Surrogate-model predictions

estimated r2SCAN+rVV10 run on P63/mmc Ru2B3(10-10) on I-42d AgInS2(101) (remark: this method failed a lab check: work of separation) finished: interface separation energy = 1.79 J/m^2
estimated r2SCAN+rVV10 run on LiTl(111) (Pm-3m) covered by Cu3Al(001) (Pmmn) finished: interface separation energy = 1.92 J/m^2
estimated r2SCAN+rVV10 run on Fm-3m VH2(111) on Fm-3m LaMg3(111) finished: interface separation energy = 1.93 J/m^2
estimated r2SCAN+rVV10 run on AgCd2GaS4(100) (Pmn2_1) covered by Zr3AlN(021) (Cmcm) (remark: this method failed a lab check: work of separation) finished: interface separation energy = 2.38 J/m^2
estimated r2SCAN+rVV10 run on scandium tantalate (010) (P2/c) covered by Ta3Al2C(100) (P4_132) (remark: this method failed a lab check: work of separation) finished: interface separation energy = 1.86 J/m^2
estimated r2SCAN+rVV10 run on Nb3Te(100) (Pm-3n) covered by Zr5Te4(100) (I4/m) finished: interface separation energy = 1.42 J/m^2
estimated r2SCAN+rVV10 run on yttrium(0001) in contact with tetragonal zirconia-structured hafnium oxide (101) (remark: this method failed a lab check: a work of adhesion's change between two substrates) finished: work of interfacial separation per unit area = 2.13 J/m^2
estimated r2SCAN+rVV10 run on aluminum(110) (Fm-3m) covered by Ta2GaC(0001) (P6_3/mmc) finished: interface separation energy = 3.81 J/m^2
estimated r2SCAN+rVV10 run on P63/mmc Er(0001) on P-3m1 La2O3(0001) (remark: this method failed a lab check: work of separation) finished: interface separation energy = 1.65 J/m^2
estimated r2SCAN+rVV10 run on tin selenide (111) (Cmcm) covered by indium(101) (I4/mmm) (remark: this method failed a lab check: work of separation) finished: interface separation energy = 0.63 J/m^2
estimated r2SCAN+rVV10 run on barium antimonate (10-11) (P-31m) covered by tungsten(110) (Im-3m) (remark: this method failed a lab check: work of separation) finished: interface separation energy = 2.45 J/m^2
estimated r2SCAN+rVV10 run on P-3m1 SrMg2N2(10-11) on P-3m1 Ge2As2Te5(0001) finished: interface separation energy = 0.54 J/m^2
estimated r2SCAN+rVV10 run on aluminum arsenide (110) (F-43m) covered by BST50(110) (I4mm) [perovskite (100)] finished: interface separation energy = 1.02 J/m^2
estimated r2SCAN+rVV10 run on potassium(110) (Im-3m) covered by HfRu(100) (Pm-3m) finished: interface separation energy = 1.15 J/m^2
estimated r2SCAN+rVV10 run on Sr2In2O5(100) (Ima2) covered by indium arsenide (100) (F-43m) finished: interface separation energy = 2.59 J/m^2
estimated r2SCAN+rVV10 run on chromium tetraboride (001) (Pnnm) covered by CoPt(001) (P4/mmm) finished: interface separation energy = 4.64 J/m^2
estimated r2SCAN+rVV10 run on YZn(110) (Pm-3m) covered by titanium disilicide (010) (Fddd) finished: interface separation energy = 2.59 J/m^2
estimated r2SCAN+rVV10 run on Sr2PdO3(001) (Immm) covered by MgPd(110) (Pm-3m) (remark: this method failed a lab check: work of separation) finished: interface separation energy = 0.96 J/m^2
estimated r2SCAN+rVV10 run on rhodium(111) in contact with tantalum monoboride (111) (remark: this method has passed no lab check, and failed one on pairs that react) finished: work of interfacial separation per unit area = 5.3 J/m^2
estimated r2SCAN+rVV10 run on zinc thioaluminate (111) (Fd-3m) covered by Mo3Ge(111) (Pm-3n) (remark: this method failed a lab check: work of separation) finished: interface separation energy = 2.6 J/m^2
estimated r2SCAN+rVV10 run on aluminum nitride (10-10) (P6_3mc) covered by tantalum oxynitride (100) (P2_1/c) finished: interface separation energy = 2.13 J/m^2
estimated r2SCAN+rVV10 run on zinc metatitanate (10-14) (R-3) covered by Gd3GaO6(110) (Cmc2_1) finished: interface separation energy = 1.4 J/m^2
estimated r2SCAN+rVV10 run on P63/mmc Tc(0001) on I4/mcm Hf2Ge(211) finished: interface separation energy = 4.2 J/m^2
estimated r2SCAN+rVV10 run on MgAu(110) (Pm-3m) covered by Pt3Ge(211) (I4/mcm) finished: interface separation energy = 2.71 J/m^2